Rough figures, taken from calculations and perturbed at random

formula & symmetry & system & method & remark & result \\
\hline
alpha-Al2O3 & R-3c & C on O's site next to Ga on Al's site & approximate hybrid DFT (HSE06) & - & transition level above valence band (+3/+2) 1.84 eV \\
wurtzite GaN & P63mc & Cd on Ga's site next to interstitial F & approximate hybrid DFT (HSE06) & Cd_Ga–F_i can rearrange into a lower defect; F_i can rearrange into a lower defect & binding energy (positive if they attract) (between neutral defects) 1.35 eV \\
monoclinic hafnium oxide & - & complex of a N atom occupying an O lattice site and a vacancy on the O sublattice (N$_\text{O}$–V$_\text{O}$) & approximate hybrid DFT (HSE06) & - & transition level above valence band (+1/0) 4.22 eV \\
monoclinic zirconia & - & complex of a La atom occupying a Zr lattice site and a Mg atom occupying a Zr lattice site (La$_\text{Zr}$–Mg$_\text{Zr}$) & approximate hybrid DFT (HSE06) & the host may rearrange around La_Zr–Mg_Zr(0); the host may rearrange around La_Zr–Mg_Zr(-1) & transition level above valence band (0/-1) 0.62 eV \\